Surrogate-model predictions

ML-HSE06 gives Sr substituting for Si paired with the F_i defect at nearest-neighbour distance in orthorhombic Si2N2O (remark: shallow levels aren't counted) a transition level for -3/-5 relative to the VBM of 6.6 eV.

ML-predicted HSE06 gives the Si_Hf-Mn_i pair in polar orthorhombic HfO2 (Pca21) a E_B (neutral) of 1.2 eV.

estimated r2SCAN predicts that the In_Zn-V_Zn pair [-1] in zinc-blende ZnSe has a hopping barrier for long-range diffusion of 1.55 eV.

ML-HSE06 gives the C_O-Se_O complex in fluorite CeO2 a binding energy of the complex formed via C_O(+6) + Se_O(+2) → C_O–Se_O(+8) of -0.45 eV.

estimated r2SCAN predicts that S hopping via vacancies in GeO2 (P42/mnm) (rutile, on O's site, paired with a vacancy of O, charge 0) has a migration energy of 3.6 eV.

ML-estimated HSE06 predicts that W on Ti's site next to interstitial C in rutile (TiO2) (remark: shallow levels aren't counted) has a ε(+1/0) − E_V of 2.78 eV.

ML-HSE06 gives K on the In sublattice adjacent to Te on the P sublattice in ZB InP (remark: shallow levels aren't counted) a thermodynamic charge transition level (+1/0) from the valence band of 0.23 eV.

surrogate HSE06 gives H_int in the +1 charge state in In2O3 (Ia-3) (bixbyite) a rate-limiting migration barrier of 0.98 eV.

estimated HSE06 gives substitutional iodine on the oxygen sublattice paired with manganese replacing a magnesium atom in MgO (Fm-3m) (remark: shallow levels aren't counted) a location of ε(+1/0) above the valence band edge of 4.87 eV.

ML-estimated HSE06 gives Cu at a site normally held by Ga and an extra Ni atom between lattice sites on neighbouring sites in zinc-blende GaAs (F-43m) a binding energy, neutral complex from neutral partners of 1.25 eV.

ML-predicted HSE06 predicts that Mg substituting for Si paired with the H_i defect at nearest-neighbour distance in diamond cubic Si has a complex binding energy, Mg_Si(-2) + H_i(+1) → Mg_Si–H_i(-1) of 1.76 eV.

ML-estimated HSE06 predicts that an extra, interstitial nickel atom beside a vacancy on the oxygen site in β-Ga2O3 has an energy released by the reaction v_O(0) + Ni_i(0) → v_O–Ni_i(0) of 0.63 eV.

ML-estimated HSE06 gives Si at an interstitial site directly beside an interstitial Na atom in HfSiO4 (I41/amd) a fixed-charge binding energy (q = +5) of -1.2 eV.

ML-r2SCAN gives interstitial S atoms with charge +2 in GaN (wurtzite) a hopping barrier for long-range diffusion of 1.29 eV.

ML-HSE06 gives one P atom in place of a host S atom as a nearest neighbour of Si substituting for Mo in bulk 2H-MoS2 a binding energy (positive if they attract) (Fermi level at the conduction band's bottom) of -0.79 eV.

estimated r2SCAN gives Be_int with charge +2 in diamond a migration barrier of 0.86 eV.

ML-estimated r2SCAN predicts that diffusing Ru interstitials, q = +2 in zinc-blende ZnTe has a migration barrier of 1.13 eV.

ML-predicted HSE06 gives interstitial O beside a S atom occupying a Ge site in germanium (remark: shallow levels aren't counted) a E(+2/+1) − E_VBM of 0.28 eV.

ML-predicted HSE06 predicts that O occupying one Sn site with interstitial Cu as its nearest neighbour in rutile SnO2 (P42/mnm) (remark: shallow levels aren't counted) has a +1/0 level, VBM-referenced of 2 eV.

ML-predicted HSE06 predicts that the I_O substitutional defect and the N-on-O substitution side by side in monoclinic ZrO2 has a binding energy (positive if they attract) (I_O(+1) + N_O(-1) → I_O–N_O(0)) of 0.46 eV.

estimated hybrid DFT (HSE06) predicts that Na in an interstitial position complexed with vanadium in an interstitial position in w-aluminium nitride has a binding energy (positive if they attract) (Na_i(+1) + vanadium_i(-1) + e⁻ → Na_i–vanadium_i(-1)) of 1.33 eV.

ML-estimated HSE06 gives C on Zr's site next to Re on Zr's site in HfZrO4 (Pc) (an ordered alloy) a binding energy when E_F lies at mid-gap of 0.81 eV.

ML-predicted r2SCAN gives W in interstitial configuration in the +6 charge state in zinc-blende CdTe a migration barrier of 1.82 eV.

ML-predicted HSE06 gives a Cu interstitial paired with a H atom at an interstitial site in bixbyite Y2O3 a binding energy for all-neutral constituents of 3.78 eV.